cubic MgRh₂O₄(110)/SiO₂(101) (P4₁2₁2), coincidence cell 4 by ML-r2SCAN+rVV10 with HSE06 band edges => valence-band offset (film minus the substrate) 2.62 eV